# ML estimates for materials that may not exist

With ML-r2SCAN+rVV10, we obtain for Ir(111) on top of TiSi-ended Mn5Si3-structured Ti5Si3(10−11) an interfacial spacing d of 1.53 Å.